1. amorphous Sc0.7Ta0.3O1.8–GaN interface: ML-r²SCAN with hybrid band edges (remark: a learned potential made the glass; this method failed a lab check) conduction band step from GaN to Sc0.7Ta0.3O1.8 1.65 eV